According to ML-r2SCAN, Zn2Ge (Fm-3m) has a lattice contribution to the thermal conductivity at 300 K (directional average, single isotope per element, r2SCAN + BTE) of 4 W m⁻¹ K⁻¹.
At the ML-r2SCAN level, Rb2La2Ni3O8 (No. 15) (temperature: 300) shows a lattice contribution to the thermal conductivity at 300 K (directional average, single isotope per element, r2SCAN + BTE) of 2.4 W m⁻¹ K⁻¹.
At the ML-r2SCAN level, GaAl26P27 (No. 216) shows a lattice contribution to the thermal conductivity at 300 K (directional average, single isotope per element, r2SCAN + BTE) of 56 W m⁻¹ K⁻¹.
At the ML-r2SCAN level, Be3CdBi2S7 (No. 186) shows a lattice contribution to the thermal conductivity at 300 K (directional average, single isotope per element, r2SCAN + BTE) of 2.3 W m⁻¹ K⁻¹.
According to ML-r2SCAN, LuScAl2O6 (No. 31) (300 K) has a κ_lat without phonon-isotope scattering of 8 W m⁻¹ K⁻¹.
According to ML-r2SCAN+U, CuPd3O8 (No. 12) (300 K) has a κ_lat without phonon-isotope scattering of 30 W m⁻¹ K⁻¹.
At the ML-r2SCAN level, Al12Cd3Ag4Sb12TeSe8 (No. 2) (temperature: 300) shows a lattice contribution to the thermal conductivity at 300 K (directional average, single isotope per element, r2SCAN + BTE) of 1.6 W m⁻¹ K⁻¹.
According to ML-r2SCAN+rVV10, Ca4Zr3Nb2W6O32 (No. 2) (temperature: 300) has a lattice contribution to the thermal conductivity at 300 K (directional average, single isotope per element, r2SCAN + BTE) of 2.5 W m⁻¹ K⁻¹.
At the ML-r2SCAN level, B1 KF (300 K) shows a κ_lat without phonon-isotope scattering of 7 W m⁻¹ K⁻¹.
According to ML-r2SCAN, CaMg2CdHgSe5 (R3m) has a lattice contribution to the thermal conductivity at 300 K (directional average, single isotope per element, r2SCAN + BTE) of 2.3 W m⁻¹ K⁻¹.
According to ML-r2SCAN, GdZnPS (R-3m) (at 300 K) has a κ_lat without phonon-isotope scattering of 6 W m⁻¹ K⁻¹.
At the ML-r2SCAN level, AcZrO2N (No. 7) (300 K) shows a κ_lat without phonon-isotope scattering of 4 W m⁻¹ K⁻¹.
According to ML-r2SCAN, La3AgGeS7 (No. 173) (300 K) has a κ_lat without phonon-isotope scattering of 2.2 W m⁻¹ K⁻¹.
At the ML-r2SCAN+rVV10 level, Cd3Ga3As7Se6S3 (No. 161) (300 K) shows a κ_lat without phonon-isotope scattering of 2.7 W m⁻¹ K⁻¹.
At the ML-r2SCAN level, BaSbTe4O12 (No. 1) shows a lattice contribution to the thermal conductivity at 300 K (directional average, single isotope per element, r2SCAN + BTE) of 1.0 W m⁻¹ K⁻¹.
According to ML-r2SCAN, Ba2Y3ScTe6S2 (No. 19) (300 K) has a κ_lat without phonon-isotope scattering of 1.0 W m⁻¹ K⁻¹.